amorphous Zr39Mg27La18Hf16 oxide
functional: ML-r2SCAN+rVV10
remark: a learned potential made the glass
density ρ: 5.89 g cm⁻³

monoclinic Ta₄CaBaN₈ (P2₁/c)
functional: ML-HSE06 hybrid DFT
estimated bandgap energy: 2.69 eV

Pnma Cr₃C₂ (001)/P6₃mc CdSe (101̄0) junction
functional: ML-r2SCAN+rVV10
remark: this method failed a lab check
W_sep: 1.80 J/m2

interface between ScPd and BeTe (001)
functional: ML-r2SCAN with HSE06 band edges
remark: this method failed a lab check
n-type barrier height: 1.48 eV

(0 0 1) triclinic Ge₄Se₃O surface (P1̄)
functional: ML-r2SCAN+D4
specific surface energy: 0.19 J/m2

monoclinic Hg₃Se₃S (Cm)
functional: ML-HSE06 hybrid DFT
estimated bandgap energy: 0.47 eV

rhombohedral Na₃Te₂Br (R3̄c)
functional: ML-r2SCAN+rVV10
hole effective mass m_h*: 1.08 m_0

ZnGa9As9Pb2S3 (R3m)
functional: ML-r2SCAN+rVV10
estimated bandgap energy: 0.64 eV

tetragonal FeNi₂B₂ (P4/mbm)
functional: ML-r2SCAN meta-GGA
E_form: -0.23 eV/atom

amorphous Fe₆₈Ni₁₇Zr₁₅
functional: ML-r2SCAN meta-GGA
remark: a learned potential made the glass; the modulus is about 15% above a fully relaxed glass's
E: 127 GPa

Cd3ZnTe4 (P-43m), In on Cd's site
functional: ML-HSE06 hybrid DFT
remark: further charges may be stable
(0/+) CTL above the VBM: 1.72 eV

triclinic Ag₂VO₆P (P1̄)
functional: ML-HSE06 hybrid DFT
optical permittivity ε_opt: 4.04